Surrogate-model predictions

film of trigonal CaMg2Bi2(0001) on trigonal Tm2O2S(0001) | estimated r2SCAN+rVV10 | ideal work of separation (W_sep) 1 J m-2